Please note that all values here are machine-learned estimates of the indicated method's results, not actual calculations or measurements. Some random noise has been added.

As for one Ca atom in place of a host Ge atom with the N-on-Ge substitution as its nearest neighbour in germanium, the binding energy (cost of moving the two defects far apart, all species neutral) with ML-HSE06 comes out at about 2.6 eV.
Turning to the first-neighbour pair formed by an interstitial Fe atom and Sn on the Ge sublattice in SiGe, ordered as zinc blende (the real alloy is random), the ML-HSE06 defect-pair binding energy (all species neutral, positive for attraction) amounts to about 0.1 eV.
Question: For a single vanadium atom replacing Si with Hf at a site normally held by Ge as its nearest neighbour in SiGe, what is the binding energy (cost of moving the two defects far apart, all species neutral) in ML-HSE06? Answer: 1.68 eV.
The predicted binding energy (cost of moving the two defects far apart, all species neutral) for Ru occupying one Ge site with one Zn atom in place of a host Ge atom as its nearest neighbour in SiGe, using ML-HSE06, is 0.3 eV.
For a single Ca atom replacing Ge in the first coordination shell of the Nb_i defect in SiGe (F-43m), the pair dissociation energy (energy needed to split the neutral pair into isolated neutral defects) at the ML-HSE06 level of theory is 1.93 eV.
When one Sc atom in place of a host Si atom and Li at a site normally held by Ge in adjacent positions in the SiGe lattice is treated with ML-HSE06, the pair binding strength (energy by which the neutral pair lies below its separate neutral constituents) is about 3.07 eV.
In the ML-HSE06 description of one Li atom in place of a host Si atom with Li on a host lattice site as its nearest neighbour in Si (remark: all defects neutral), the binding energy is 2.2 eV.
If ML-HSE06 is used for an extra Hf atom between lattice sites next to the Pd_Si substitutional defect in Si, the resulting binding energy (energy released when two neutral defects form a neutral pair) is 1.98 eV.
